Be4LiO7Sb in #186 (at 300 K) was studied in ML-DFT (r2SCAN), where its median lifetime (heat carriers) equals 31.6 ps.